Compound, Space group, Functional, Result
Sr2CaAl4Ni12, P4mm, ML-r²SCAN, resistivity times mean free path along worst axis 31 ×10⁻¹⁶ Ω m²
Mo2Tc2C3, P-6m2, ML-r²SCAN, universal anisotropy index 0.09
Li2Pt3Y4Zn3, #65, ML-r²SCAN, interband ε2 (2 eV) 12
Ta3Zn9In3Rh8Cl9, P-62m, ML-r²SCAN, reflectance (450 nm) 40 %
Cs7K7V4S12, P212121, ML-HSE06, estimated least direct gap 1.9 eV
Au4Ge4Sc3, #71, ML-r²SCAN, elastic constant (C13) 80 GPa
AsBaF5, #57, ML-r²SCAN, gap slope with pressure 18 meV/GPa
SmTl2Ge2, I4/mmm, ML-r²SCAN, density 9 g/cm³
ClMnO4Pr, #14, ML-r2SCAN shifted to the HSE06 gap, Abbe number 12
LiF(110) (rock salt type)/Na(110) interface, -, ML-r2SCAN+rVV10, spacing 2.4 Å
Ag2Au6CaSb3, #10, ML-r²SCAN, formation energy with spin-orbit coupling -0.2 eV/atom
Mg2TaZr5, #139, ML-r²SCAN, resistivity times mean free path 14 ×10⁻¹⁶ Ω m²
ordered CdGeSb0.5P1.5, #5, ML-r2SCAN+rVV10, vibrational free energy (1000 K) -385 meV/atom
InCuSb2S5, P1, ML-r²SCAN, hole polaron mass 1.7 m_e
MgPt2Zr, #225, ML-r²SCAN, cohesive energy 5.7 eV/atom
CFO3Rb3, #167, ML-r2SCAN + SOC, r2SCAN gap with the coupling 4.3 eV